Machine-learning estimates, not calculations

* baddeleyite-type HfO2, interstitial F atom and the Te-on-O substitution on neighbouring sites: ML-predicted HSE06 (remark: shallow levels aren't counted) -1/-3 ionization level above the VBM 5.61 eV